Machine-learning estimates (not first-principles results)

Formula & Space group & Case & Method & Remark & Result \\
\hline
C12 N1 Si13 & R3, No. 146 & (2$\bar{1}$$\bar{1}$3) surface & ML-r²SCAN & - & surface energy σ 2.9 J/m^2 \\
P2 Pt7 Sr1 & I4/mmm, No. 139 & - & ML-r²SCAN & - & plasma frequency 4.1 eV \\
W(111) [Im$\bar{3}$m]/cubic Rb$_2$PbCl$_6$(111) & - & - & ML-r2SCAN+rVV10 & this method failed a lab check & ideal work of separation (W$_{sep}$) 2.5 J/m^2 \\
Cu1 Nb1 O3 & R3c, No. 161 & - & ML-HSE06, on the structure from r2SCANh & - & electronic contribution to the relative permittivity at the HSE06 level 7.8 \\